Machine-learning estimates, not calculations

1. BN in F-43m, nearest-neighbor pair of a Cu_i interstitial and substitutional I on the N sublattice: ML-HSE06 (remark: shallow levels aren't counted) ε(+4/+3) − E_V 0.26 eV
2. α-SnO in P4/nmm, germanium substituting for tin next to interstitial tin: estimated HSE06 binding energy when E_F lies at the conduction band's bottom 0.39 eV
3. Si2N2O in Cmc21, Li on Si's site next to a vacancy of N: surrogate HSE06 binding energy for Li_Si(-3) + v_N(-1) → Li_Si–v_N(-4) -1.12 eV
4. α-quartz SiO2, Y_Si substitution beside Ag substituting for Si: estimated HSE06 pair binding energy at total charge -2 0.66 eV
5. germanium, first-neighbour pair formed by an extra Ni atom between lattice sites and S occupying one Ge site: ML-HSE06 (remark: shallow levels aren't counted) location of ε(+2/+1) above the valence band edge 0.13 eV
6. Cu2O in Pn-3m, As migration by the interstitial mechanism, cuprite, charge +1: surrogate r2SCAN energy barrier for diffusion (excluding formation) 0.72 eV
7. 4H-SiC, Al on Si's site next to Se on C's site: estimated HSE06 Fermi-level-dependent binding energy at the valence band's top 1.21 eV
8. Hf0.5Zr0.5O2 in hafnia's polar orthorhombic form, with Hf and Zr in alternate (001) planes, one Hf atom in place of a host O atom and Cd at a site normally held by Hf side by side: ML-predicted HSE06 (remark: shallow levels aren't counted) thermodynamic +4/+2 level above the valence band 2.66 eV
9. orthorhombic YF3, Se_F–V_F complex [-2]: surrogate r2SCAN migration barrier 2.36 eV
10. β-Ga2O3, substitutional Mo on the Ga site paired with a vacancy on the O sublattice at nearest-neighbour distance: ML-predicted HSE06 (remark: shallow levels aren't counted) transition level above valence band (+5/+4) 0.73 eV
11. anatase TiO2, one Re atom in place of a host Ti atom as a nearest neighbour of a vacant Ti site: ML-HSE06 binding energy for E_F pinned at the host's own trapped hole's level 0.54 eV
12. NiSi2, Mn_Si–V_Si pair, fluorite-type: ML-estimated r2SCAN migration energy 1.85 eV